Machine-learning estimates, not calculations

ML-r2SCAN+rVV10 gives RbBr (100) grown on cubic GeTe (100) an interfacial work of separation of 0.18 J/m².
ML-r2SCAN+rVV10 predicts that BaAg2 (011) grown on K2SO4 (001) (remark: this method failed a lab check: work of separation) has an interfacial work of separation of 0.51 J/m².
ML-r2SCAN+rVV10 predicts that V2O5 (001) grown on ThSiO4 (100) has an interfacial work of separation of 0.7 J/m².
ML-r2SCAN+rVV10 predicts that P-3m1 Zr5Te6(11-20) on I41md TaAs(001) has an interfacial work of separation of 3.11 J/m².
ML-r2SCAN+rVV10 gives CoCr2O4 (110) grown on CdSnP2 (110) an interfacial work of separation of 1.18 J/m².
ML-r2SCAN+rVV10 predicts that TiSi (110) grown on NaH (100) (remark: this method failed a lab check: work of separation) has an interfacial work of separation of 0.85 J/m².
ML-r2SCAN+rVV10 gives W2B (001) grown on SrMoO4 (001) (remark: this method failed a lab check: work of separation) an interfacial work of separation of 1.82 J/m².
ML-r2SCAN+rVV10 predicts that RuB2 (001) grown on V (110) has an interfacial work of separation of 4.94 J/m².